Rough figures, taken from calculations and perturbed at random.

Method: approximate HSE06 hybrid DFT; property: partitioning energy (bulk In<sub>0.5</sub>Ga<sub>0.5</sub>As minus bulk InP); structure: Zn in place of Ga or In at the interface of In0.5Ga0.5As on InP(001) (1.43×10¹⁴ per cm²); value: about -0.32 eV.
Our approximate r2SCAN meta-GGA estimate of the partitioning energy (bulk Al<sub>0.25</sub>Ga<sub>0.75</sub>N minus bulk GaN) for the O-on-N substitutional defect at the interface of Al<sub>0.25</sub>Ga<sub>0.75</sub>N on (0001)-oriented GaN (sheet concentration of 2.85×10¹⁴ atoms/cm²) is 0.00 eV.
For the partitioning energy (bulk AlN minus bulk GaN) of the Sb-on-N substitutional defect at the interface of AlN on (0001)-oriented GaN (sheet concentration of 2.85×10¹⁴ atoms/cm²), approximate HSE06 hybrid DFT yields about 1.90 eV.
For a system consisting of an interfacial Sc impurity occupying the Al, Ga or In site in the In<sub>0.5</sub>Al<sub>0.5</sub>As-on-In<sub>0.5</sub>Ga<sub>0.5</sub>As(001) heterostructure (sheet concentration of 1.44×10¹⁴ atoms/cm²), the approximate r2SCAN meta-GGA partitioning energy (bulk In<sub>0.5</sub>Al<sub>0.5</sub>As minus bulk In<sub>0.5</sub>Ga<sub>0.5</sub>As) is 0.0 eV.
For the partitioning energy (bulk Si<sub>0.5</sub>Ge<sub>0.5</sub> minus bulk Ge) of Li (interstitial) at the boundary between the Si<sub>0.5</sub>Ge<sub>0.5</sub> layer and the underlying Ge(001) (sheet concentration of 1.55×10¹⁴ atoms/cm²) (remark: the alloy is an ordered stand-in), approximate HSE06 hybrid DFT yields -0.25 eV.
Applied to the Ge/Si(110) heterojunction with Mg on an interfacial Ge or Si site (sheet concentration of 1.59×10¹⁴ atoms/cm²), approximate HSE06 hybrid DFT gives the impurity energy in bulk germanium relative to bulk silicon as -1.17 eV.
Our approximate HSE06 hybrid DFT estimate of the partitioning energy (bulk In<sub>0.5</sub>Al<sub>0.5</sub>P minus bulk In<sub>0.5</sub>Ga<sub>0.5</sub>P) for Mn in place of Al, Ga or In at the interface of In0.5Al0.5P on In0.5Ga0.5P(001) (1.55×10¹⁴ per cm²) is 0.2 eV.
